Neural-network predictions for possibly hypothetical materials.

- H1 Rb1 (Fm-3m), Sr atom occupying a Rb lattice site: ML-r2SCAN+rVV10 with HSE06 band edges (remark: further charges may be stable) ε(1+/0) − E_v 3.83 eV
- Zn (0001) on MgF2 (101): ML-r2SCAN+rVV10 (remark: this method failed a lab check) work of separation 0.34 J m-2